Surrogate-model predictions:

When a-Te0.34As0.29Ge0.15Mg0.11S0.11 is calculated with ML-r²SCAN+D3 (remark: a learned potential made the glass), the energy of formation is -0.1 eV atom⁻¹. We ran ML-r2SCAN on amorphous Si17.6Ta16.9O41.2N24.2 (remark: a learned potential made the glass) and found that its energy of formation is -2.1 eV atom⁻¹. When amorphous S86Al14 oxide is calculated with ML-r2SCAN (remark: a learned potential made the glass), the energy of formation is -2.1 eV atom⁻¹. When a-S0.46Si0.28Ge0.16As0.1 is calculated with ML-r²SCAN+D3 (remark: a learned potential made the glass), the energy of formation is -0.3 eV atom⁻¹. We ran ML-r2SCAN on amorphous silicon aluminum yttrium oxynitride (Si0.75Al0.18Y0.07O0.938N0.625) (remark: a learned potential made the glass) and found that its energy of formation is -2.2 eV atom⁻¹. When amorphous Al46Si38La16 oxynitride with 11% N is calculated with ML-r2SCAN (remark: a learned potential made the glass), the energy of formation is -2.9 eV atom⁻¹. We ran ML-r2SCAN on a-Si0.47La0.35Mg0.18Ox (remark: a learned potential made the glass) and found that its energy of formation is -3.3 eV atom⁻¹. We ran ML-r2SCAN on a-Ta0.42Mg0.33Si0.25Ox (remark: a learned potential made the glass) and found that its energy of formation is -3.0 eV atom⁻¹. When a-S0.8Ge0.11Si0.09 is calculated with ML-r²SCAN+D3 (remark: a learned potential made the glass), the energy of formation is -0.2 eV atom⁻¹. When a-Te0.67Sb0.23As0.1 is calculated with ML-r²SCAN+D3 (remark: a learned potential made the glass), the energy of formation is 0.0 eV atom⁻¹. When amorphous As36Sb9Se55 is calculated with ML-r²SCAN+D3 (remark: a learned potential made the glass), the energy of formation is 0.0 eV atom⁻¹. When a-La0.41Al0.38Si0.15Ti0.06Ox is calculated with ML-r2SCAN (remark: a learned potential made the glass), the energy of formation is -3.4 eV atom⁻¹. We ran ML-r²SCAN+D3 on a-S0.6Si0.2Ge0.09Se0.06Sb0.05 (remark: a learned potential made the glass) and found that its energy of formation is -0.5 eV atom⁻¹. When amorphous Ge24Si21Ga7S48 is calculated with ML-r²SCAN+D3 (remark: a learned potential made the glass), the energy of formation is -0.3 eV atom⁻¹. We ran ML-r2SCAN on amorphous Mg36Se33Y31 oxide (remark: a learned potential made the glass) and found that its energy of formation is -2.7 eV atom⁻¹. We ran ML-r²SCAN+D3 on a-As0.33S0.3Ge0.2Se0.17 (remark: a learned potential made the glass) and found that its energy of formation is -0.1 eV atom⁻¹. When a-La0.46Si0.31Al0.23Ox is calculated with ML-r2SCAN (remark: a learned potential made the glass), the energy of formation is -3.4 eV atom⁻¹. We ran ML-r2SCAN on amorphous Ga55Si45 oxynitride with 26% N (remark: a learned potential made the glass) and found that its energy of formation is -2.1 eV atom⁻¹. When a-Ge0.59Sr0.25Y0.16Ox is calculated with ML-r2SCAN (remark: a learned potential made the glass), the energy of formation is -2.6 eV atom⁻¹. We ran ML-r2SCAN on amorphous Si55Y23Sr22 oxide (remark: a learned potential made the glass) and found that its energy of formation is -3.2 eV atom⁻¹. We ran ML-r²SCAN+D3 on amorphous Te13S87 (remark: a learned potential made the glass) and found that its energy of formation is 0.1 eV atom⁻¹. When amorphous silicon titanium oxynitride (Si0.56Ti0.44O1.607N0.262) is calculated with ML-r2SCAN (remark: a learned potential made the glass), the energy of formation is -2.6 eV atom⁻¹. When a-Mg0.44Si0.39La0.17Ox is calculated with ML-r2SCAN (remark: a learned potential made the glass), the energy of formation is -3.1 eV atom⁻¹. We ran ML-r²SCAN+D3 on amorphous Ge12As7Si5Se76 (remark: a learned potential made the glass) and found that its energy of formation is -0.1 eV atom⁻¹. We ran ML-r²SCAN+D3 on a-Si0.37Ge0.32S0.31 (remark: a learned potential made the glass) and found that its energy of formation is -0.2 eV atom⁻¹. We ran ML-r2SCAN on a-Mg0.76Si0.19Sr0.05Ox (remark: a learned potential made the glass) and found that its energy of formation is -2.9 eV atom⁻¹. When a-La0.4Si0.36Al0.15Sc0.09Ox is calculated with ML-r2SCAN (remark: a learned potential made the glass), the energy of formation is -3.4 eV atom⁻¹. We ran ML-r2SCAN on a-Si0.52Sc0.27Al0.18Ta0.03Ox (remark: a learned potential made the glass) and found that its energy of formation is -3.1 eV atom⁻¹. We ran ML-r²SCAN+D3 on a-S0.41Ge0.35Se0.15Ga0.09 (remark: a learned potential made the glass) and found that its energy of formation is -0.3 eV atom⁻¹. When amorphous Si88Al7Sc5 oxynitride with 36% N is calculated with ML-r2SCAN (remark: a learned potential made the glass), the energy of formation is -2.2 eV atom⁻¹. When amorphous Si83Al14Sc3 oxynitride with 37% N is calculated with ML-r2SCAN (remark: a learned potential made the glass), the energy of formation is -2.2 eV atom⁻¹. When a-S0.68Si0.2Ge0.12 is calculated with ML-r²SCAN+D3 (remark: a learned potential made the glass), the energy of formation is -0.5 eV atom⁻¹.